At the ML-DD-RSH-CAM level, Sb on Ge's site in Sr4Be4Ge19 (I-43m) (remark: further charges may be stable) shows a transition level above valence band (0/-1) of 0.74 eV. At the ML-DFT-HSE06 level, Li_Sr in orthorhombic Sr7GeN6 (Pbcn) (remark: further charges may be stable) shows a transition level above valence band (0/-1) of 0.47 eV.